Approximate values from a learned model.

When migration of the Cu vacancy in NaTbCuS$_{3}$ (Cmcm, no. 63) (ion charge: 1, path: the easiest) is calculated with ML-r2SCAN+rVV10 on a learned potential's paths, the barrier height for migration is 0.90 eV. When melt-quenched amorphous Ge$_{0.36}$Ga$_{0.35}$Se$_{0.29}$ is calculated with ML-r2SCAN with HSE06's shift (remark: a learned potential made the glass; this method failed a lab check), the predicted band gap energy by the Tauc method is 0.83 eV. We ran ML-r2SCAN with HSE06 band edges on La replacing Ba (LaBa) in Ba$_{3}$Sc$_{4}$O$_{9}$ (R-3m, no. 166) (remark: further charges may be stable) and found that its (1-/0) charge transition level above the VBM is 4.59 eV. We ran ML-HSE06 with spin–orbit coupling on the SiGe (Ge content 71.875%)/gallium arsenide interface on GaP$_{0.9375}$Sb$_{0.0625}$(001) (remark: this method failed a lab check) and found that its valence band offset E$_{v}$(Si$_{0.28125}$Ge$_{0.71875}$) − E$_{v}$(GaAs) is 0.31 eV. When Mg$_{3}$Cd$_{20}$Cu$_{2}$O$_{25}$ (C2/m, no. 12) is calculated with ML-r²SCAN, the high-frequency relative permittivity is 5.63. We ran ML-r²SCAN on HfTi2N3 (C2/m) and found that its ħω_p is 6.38 eV. We ran an ML model of a dielectric-dependent hybrid with spin–orbit coupling on the β-Al$_{0.5}$In$_{0.5}$GaO$_{3}$/β-Al$_{1.5}$In$_{0.25}$Ga$_{0.25}$O$_{3}$ interface on β-In$_{0.25}$Ga$_{1.75}$O$_{3}$(001) (remark: this method failed a lab check) and found that its conduction band offset E$_{c}$(β-Al$_{1.5}$In$_{0.25}$Ga$_{0.25}$O$_{3}$) − E$_{c}$(β-Al$_{0.5}$In$_{0.5}$GaO$_{3}$) is 0.81 eV. We ran ML-r2SCAN+rVV10 on Pb(111) on Ta-ended Ta2AlC(0001) (211 MAX structure) (remark: this method failed a lab check) and found that its work of separation W$_{sep}$ is 2.73 J m⁻². We ran ML-r²SCAN on AuHf on amorphous HfSiO4 (remark: a learned potential made the glass; this method failed a lab check) and found that its Φ$_{m}$,eff is 3.99 eV. We ran ML-HSE on the (100) facet of BiPO$_{4}$ (I-4, no. 82) (from the bulk band edges) and found that its ionisation energy is 8.83 eV. When BeAl$_{2}$Se$_{4}$ (I-4, no. 82) is calculated with ML-r2SCAN+rVV10, the shear modulus is 33.9 GPa. We ran ML-r²SCAN on an Ag$_{3}$Mo/a-Al$_{2}$O$_{3}$ stack (remark: a learned potential made the glass) and found that its unrelaxed work of adhesion is 0.63 J m⁻². When Ba6BiSb2As (Cm) (at 300 K) is calculated with ML-r²SCAN, the monoisotopic lattice thermal conductivity is 0.62 W/(m K). We ran ML-HSE on Sn vacancy in BaGaSnH (P3m1) (remark: further charges may be stable) and found that its (0/1+) charge transition level above the VBM is 0.14 eV. We ran ML-r2SCAN+rVV10 with HSE06 band edges on a rhodium ditelluride contact to monolayer molybdenum diselenide (remark: this method failed a lab check) and found that its electron injection barrier is 0.99 eV. When cubic scandium trialuminide (111)/tetragonal bismuth oxytelluride (101), coincidence cell 2 is calculated with ML-r2SCAN+rVV10 with HSE06 band edges (remark: this method failed a lab check), the electron injection barrier is -0.63 eV.